Approximate values from a learned model for real and hypothetical materials (not simulated directly)

According to ML-r2SCAN, glassy Al₀.₆₁Si₀.₂₁Ta₀.₁₃Zr₀.₀₅O₁.₇₆ (remark: a learned potential made the glass) has a predicted band gap E_g including band-tail states of 3.97 eV. According to ML-HSE06, glassy aluminum silicon lanthanum oxynitride (Si/(Al+Si+La) = 0.31, La/(Al+Si+La) = 0.1, N/(N+O) = 0.18) (remark: a learned potential made the glass) has a predicted band gap E_g including band-tail states of 4.48 eV. At the ML-HSE06 level, amorphous Mg58Al25Ta17 oxide (remark: a learned potential made the glass) shows a predicted band gap E_g including band-tail states of 4.99 eV. According to ML-r2SCAN+D3, glassy Ge₀.₃₃Si₀.₀₅Te₀.₃Se₀.₃₂ (remark: a learned potential made the glass) has a predicted E_gap (excl. tail states) of 1.20 eV. At the ML-HSE06 level, glassy Si₀.₀₆As₀.₁₅Te₀.₇₉ (remark: a learned potential made the glass) shows a predicted E_gap (excl. tail states) of 1.27 eV. According to ML-HSE06, amorphous Si73Ti14Nb13 oxide (remark: a learned potential made the glass) has a predicted band gap E_g including band-tail states of 4.99 eV. According to ML-r2SCAN, glassy aluminum silicon lanthanum oxynitride (Si/(Al+Si+La) = 0.38, La/(Al+Si+La) = 0.16, N/(N+O) = 0.1) (remark: a learned potential made the glass) has a predicted band gap E_g including band-tail states of 3.61 eV. At the ML-r2SCAN level, amorphous Ti51As40Y9 oxide (remark: a learned potential made the glass) shows a predicted band gap E_g including band-tail states of 2.98 eV.